Estimated by a model fitted to DFT

| crystal | symmetry | system | theory | result |
|---|---|---|---|---|
| 4H-silicon carbide | - | S–Na complex (S$_{C}$–Na$_{i}$) | ML-estimated hybrid DFT (HSE06) | E$_{bind}$ (S$_{C}^{0}$ + Na$_{i}^{+1}$ → (S$_{C}$–Na$_{i}$)$^{+1}$, positive means attraction) 0.46 eV |
| alpha-quartz SiO2 | P3221 | vacancy of O next to interstitial Cu | surrogate hybrid DFT (HSE06) | E$_{bind}$ (V$_{O}^{0}$ + Cu$_{i}^{-1}$ → (V$_{O}$–Cu$_{i}$)$^{-1}$, positive means attraction) 0.89 eV |
| tetragonal zirconium silicate | #141 | Zn–Zn complex (Zn$_{Zr}$–Zn$_{Zr}$) | surrogate hybrid DFT (HSE06) | E$_{bind}$ (Zn$_{Zr}^{-2}$ + Zn$_{Zr}^{-2}$ → (Zn$_{Zr}$–Zn$_{Zr}$)$^{-4}$, positive means attraction) -1.02 eV |
| tetragonal rutile tin dioxide | - | Ca–La complex (Ca$_{Sn}$–La$_{Sn}$) | ML-predicted hybrid DFT (HSE06) | E$_{bind}$ (Ca$_{Sn}^{0}$ + La$_{Sn}^{-1}$ → (Ca$_{Sn}$–La$_{Sn}$)$^{-1}$, positive means attraction) 0.95 eV |
| diamond-cubic Ge | Fd-3m | Be on Ge's site next to a vacancy of Ge | ML-predicted hybrid DFT (HSE06) | E$_{bind}$ (E$_{F}$ = E$_{v}$ + E$_{g}$/2, positive means attraction) 0.22 eV |
| cubic diamond (carbon) | - | O–N complex (O$_{C}$–N$_{i}$) | surrogate hybrid DFT (HSE06) | E$_{bind}$ (O$_{C}^{0}$ + N$_{i}^{0}$ → (O$_{C}$–N$_{i}$)$^{0}$, positive means attraction) 4.41 eV |
| beta-gallium(III) oxide | #12 | Mo–vacancy complex (Mo$_{Ga}$–V$_{O}$) | ML-estimated hybrid DFT (HSE06) | E$_{bind}$ (Mo$_{Ga}^{0}$ + V$_{O}^{+2}$ → (Mo$_{Ga}$–V$_{O}$)$^{+2}$, positive means attraction) 0.27 eV |
| CuAu-I ordered InGaAs$_{2}$ | - | Cu–F complex (Cu$_{Ga}$–F$_{As}$), ordered alloy | estimated hybrid DFT (HSE06) | E$_{bind}$ (Cu$_{Ga}^{-2}$ + F$_{As}^{+2}$ → (Cu$_{Ga}$–F$_{As}$)$^{0}$, positive means attraction) 1.84 eV |
| bixbyite indium(III) oxide | - | F–Se complex (F$_{O}$–Se$_{O}$) | ML-predicted hybrid DFT (HSE06) | E$_{bind}$ (neutral pair from neutral constituents, positive means attraction) 0.18 eV |
| monoclinic HZO | #7 | As–Na complex (As$_{Hf}$–Na$_{i}$), ordered alloy | ML-hybrid DFT (HSE06) | E$_{bind}$ (As$_{Hf}^{+1}$ + Na$_{i}^{+1}$ → (As$_{Hf}$–Na$_{i}$)$^{+2}$, positive means attraction) 0.33 eV |
| rhombohedral LAO | #167 | N–C complex (N$_{O}$–C$_{i}$) | ML-predicted hybrid DFT (HSE06) | E$_{bind}$ (neutral pair from neutral constituents, positive means attraction) 2.32 eV |
| monoclinic IGZO | #10 | Al–Mn complex (Al$_{Ga}$–Mn$_{Ga}$), ordered alloy | surrogate hybrid DFT (HSE06) | E$_{bind}$ (Al$_{Ga}^{0}$ + Mn$_{Ga}^{+1}$ → (Al$_{Ga}$–Mn$_{Ga}$)$^{+1}$, positive means attraction) 0.07 eV |